AuGa5S8 (C2) by ML-r²SCAN + SOC -> conduction-band spin splitting 0.0 meV